| formula | symmetry | case | functional | remark | result |
|---|---|---|---|---|---|
| tetragonal Ba₂Pt₃CuSi₄ | No. 115 | - | ML-r²SCAN | - | predicted bandgap energy 0.00 eV |
| Si-La-Sr-O glass (cation ratio Si:La:Sr = 62:26:12) | - | - | ML-HSE06 | a learned potential made the glass | predicted E_gap (incl. tail states) 5.72 eV |
| monolayer TiS3 on Ti3C2Cl2 | - | - | ML-r2SCAN+rVV10 | - | unrelaxed work of separation W_sep 0.28 J/m2 |
| tetragonal Zn₄SnAs₂Se₃ | No. 119 | temperature: 300 | ML-r²SCAN | - | isotopically pure average lattice thermal conductivity at 300 K (r2SCAN, BTE) 12.6 W/m-K |